| Crystal | Method | Remark | Elastic modulus (E) [GPa] |
|---|---|---|---|
| amorphous In2O3–MgO–SnO2 (49.3 mol% In2O3, 37.3 mol% MgO, 13.4 mol% SnO2) | ML-r²SCAN+rVV10 | a learned potential made the glass | 115 |
| amorphous Bi51Ta49 oxide | ML-r²SCAN+rVV10 | a learned potential made the glass | 66 |
| amorphous Hf49Si28Sc16Al7 oxide | ML-r²SCAN+rVV10 | a learned potential made the glass | 118 |
| amorphous Y0.56Al0.25B0.19O0.64N0.57 | ML-r²SCAN+rVV10 | a learned potential made the glass | 113 |
| amorphous B2O3–SiO2–Y2O3 (47.9 mol% B2O3, 34.7 mol% SiO2, 17.4 mol% Y2O3) | ML-r²SCAN+rVV10 | a learned potential made the glass | 62 |
| amorphous ZrO2–Al2O3 (95.8 mol% ZrO2, 4.2 mol% Al2O3) | ML-r²SCAN+rVV10 | a learned potential made the glass | 141 |
| amorphous Co59Hf26Mg15 (at.%) | ML-r2SCAN meta-GGA | a learned potential made the glass; the modulus is about 15% above a fully relaxed glass's | 109 |
| amorphous C73H27 (mass density 2.854 g cm⁻³) | ML-r²SCAN+rVV10 | a learned potential made the glass | 594 |